Surrogate-model predictions

4H-SiC, Co at an interstitial site and one P atom in place of a host C atom on neighbouring sites; estimated HSE06 (remark: shallow levels aren't counted); +2/+1 thermodynamic level (from VBM): 1.99 eV